Surrogate-model predictions

- α-Al2O3 (R-3c), complex of a Ga atom occupying an Al site and Nb replacing an Al atom: estimated HSE06 (remark: shallow levels aren't counted) -1/-2 level, VBM-referenced 7.33 eV